These calculated values have been blurred a little, so none is exact.

This section concerns Sn in place of Ga or In at the interface of In0.25Ga0.75N on GaN(0001) (0.95×10¹⁴ per cm²), whose segregation energy (from the interior of In0.25Ga0.75N) in approximate DFT (r2SCAN) is about 0.02 eV.
The approximate hybrid DFT (HSE06) prediction for the energy relative to the main interface site (in place of Si, in the second atomic layer of Si0.75Ge0.25) of the Si0.75Ge0.25/Si(001) heterojunction with Ga on an interfacial Ge or Si site (1.69×10¹⁴ per cm²) (remark: the alloy is an ordered stand-in) is about 0.0 eV.
The approximate DFT (r2SCAN) number for the unrelaxed work of separation of amorphous HfO2 covered by Ir3Be (remark: a learned potential made the glass) is about 2.92 J/m².
With exchange and correlation described by approximate HSE06 + spin-orbit coupling, the electron barrier from the first layer into the second for the SiGe (6.25% Ge)/SiGe (31.25% Ge) heterojunction, strained to Si0.6875Ge0.3125 (001) is about 0.35 eV.
[approximate DFT (r2SCAN)] The partition energy (inside In0.5Ga0.5P less inside GaAs) for H as an interstitial at the interface of In0.5Ga0.5P on GaAs(001) (1.56×10¹⁴ per cm²) is about -0.18 eV.
In this work, the energy relative to the main interface site (in place of Si, in the second atomic layer of Si0.75Ge0.25) for the Si0.75Ge0.25/Si(110) heterojunction with B on an interfacial Ge or Si site (1.19×10¹⁴ per cm²) (remark: the alloy is an ordered stand-in) at the approximate DFT (r2SCAN) level is 0.0 eV.
The approximate PBE0 functional places the binding energy (positive if they attract) (S_N(0) + Sc_Al(0) → S_N–Sc_Al(0)) for sulfur on the nitrogen site paired with scandium on the aluminum site in aluminium nitride at about 0.5 eV.
Result for Hf on Si's site next to interstitial F in alpha-quartz SiO2 (P3221) (remark: Hf_Si–F_i(+1) can rearrange into a lower defect; the host may rearrange around Hf_Si–F_i(0); Hf_Si–F_i can rearrange into a lower defect; the host may rearrange around Hf_Si–F_i(+1)), approximate PBE0 level, transition level above valence band (+1/0): about 0.69 eV.
The predicted migration barrier (in all three dimensions) for interstitial fluorine diffusion in cuprite red copper oxide (Pn-3m, no. 224, -1 charge state) (remark: The lowest form's or the saddle's largest moves, in the smaller cell and then in HSE06, add up to over 0.8 Å, so HSE06's value is less sure), using approximate hybrid DFT (HSE06), is 0.38 eV.
Note that the approximate r²SCAN (Ansatz, relaxing) segregation energy per defect for a Σ17(530) grain boundary in W with S in hole 1 and Cl for its tight atom is about -3.34 eV.
Note on interstitial Na at the Si/Si0.75Ge0.25(001) interface (1.66×10¹⁴ per cm²) (remark: the alloy is an ordered stand-in): segregation energy (from the interior of Si0.75Ge0.25) with approximate DFT (r2SCAN) is -0.01 eV.
